Surrogate-model predictions

With ML-predicted HSE06, we obtain for a Lu atom occupying a Hf site next to an O vacancy in HfO2 (Pca21) a complex binding energy for total charge 0 of 0.51 eV.
Calculations on P on O's site next to interstitial O in α-quartz SiO2 with estimated HSE06 yield a binding energy in the neutral charge state of 4.23 eV.
With ML-HSE06, we obtain for a nearest-neighbor pair of sulfur substituting for arsenic and hafnium substituting for indium in CuAu-I ordered InGaAs2 (P-4m2) (an ordered alloy) a fixed-charge binding energy (q = +2) of -0.4 eV.
Calculations on one Ag atom in place of a host C atom directly beside an extra Na atom between lattice sites in 3C-SiC (F-43m) with ML-HSE06 yield a binding energy of the -2 complex of 2.04 eV.